# Learned estimates of DFT results for materials that may not exist (not simulated directly)

| crystal | space group | method | formation enthalpy with spin-orbit coupling [eV atom⁻¹] |
|---|---|---|---|
| tetragonal Gd24Cu3As8W | P4/nmm | ML-r2SCAN+rVV10 | -0.78 |